Task: estimate the ML-r2SCAN+rVV10 result for glassy Zr–Sc–Ti–Hf–O (15.2 at.% Zr, 7.6 at.% Sc, 5.9 at.% Ti, 5.9 at.% Hf and 65.4 at.% O) (remark: a learned potential made the glass).
Answer: elastic modulus 139 GPa

Q: What does ML-r2SCAN+rVV10 give for Fm-3m RbBr(100) on R3m InSe(0001) (remark: this method failed a lab check)?
A: The work of separation W_sep is 0.19 J/m^2.

Q: What does ML-DD-RSH-CAM give for a N atom occupying a S lattice site (N_S) in copper cadmium germanium sulfide (Cu2CdGeS4) (Pmn2_1) (remark: further charges may be stable)?
A: The acceptor ionization energy (0/−1) is 1.41 eV.

Task: estimate the ML-r2SCAN+rVV10 with HSE06 band edges result for a Si atom occupying a Zn lattice site (Si_Zn) in CaZn2Sb2 (P-3m1) (in the growth limit that most favours this defect) (remark: further charges may be stable).
Answer: defect formation energy with EF halfway between the VBM and CBM 1.26 eV

Q: What does ML-HSE06 give for NaLi3ZnTeO6 (C2)?
A: The optical dielectric constant is 3.14.

Q: What does ML-r2SCAN give for a-SiO2 with a Sc3Mo overlayer (remark: a learned potential made the glass; this method failed a lab check)?
A: The Φm,eff is 3.29 eV.

Q: What does ML-GW (G0W0 from r2SCAN) give for Ba2Ti3SiO10 (C2)?
A: The estimated band-gap energy is 4.37 eV.

Task: estimate the ML-RPBE result for Hf2Co12B7(10-10) surface (P-6).
Answer: adsorption energy of atomic hydrogen at the GGA-RPBE level -0.83 eV